Surrogate-model predictions

With estimated r2SCAN+rVV10, we obtain for Cmcm YGe3(001) on C2/m Y2Si2O7(110) (remark: this method failed a lab check: work of separation) an ideal work of separation (W_sep) of 0.97 J m⁻².